Task: estimate the ML-DFT (r2SCAN) result for Ta4Nb2W3 (space group I4/mmm).
Answer: bulk modulus 226 GPa

Q: What does ML-DFT (r2SCAN) give for hexagonal HfRuB (space group P-62m)?
A: The bulk modulus is 261 GPa.